A fitted model's guesses (not first-principles results)

MnCrPtGe (F-43m) | ML-r2SCAN | reflectivity (633 nm) 45.4 %